Surrogate-model predictions

According to ML-estimated HSE06, the tellurium-oxygen pair (Te_{O}–O_{Hf}) in m-hafnium oxide has a pairing energy (Fermi level at the host's own trapped hole's level, energy released on pairing) of 0.79 eV.